{"formula": "orthorhombic MgCN2", "sg": "No. 33", "case": "magnesium vacancy diffusion, ion charge: 2, path: the easiest", "xc": "ML-HSE06 on a learned potential's paths", "migration barrier [eV]": 0.73}
{"formula": "orthorhombic MnSbO2", "sg": "No. 50", "case": "interstitial manganese diffusion, ion charge: 1, path: the easiest", "xc": "ML-HSE06 on a learned potential's paths", "migration barrier [eV]": 0.80}
{"formula": "monoclinic Sc2(CN2)3", "sg": "No. 12", "case": "nitrogen vacancy diffusion, ion charge: 2, path: the easiest", "xc": "ML-r2SCAN on a learned potential's paths", "migration barrier [eV]": 1.37}
{"formula": "orthorhombic BaCuIn4", "sg": "No. 51", "case": "interstitial indium diffusion, path: the easiest", "xc": "ML-r2SCAN on a learned potential's paths", "migration barrier [eV]": 0.15}